# Properties predicted by machine learning for real and hypothetical materials (not calculations)

Within ML-DFT-HSE06, Ga15Pt8TaO32 (space group P1, no. 1) is found to have a predicted band gap of 1.10 eV.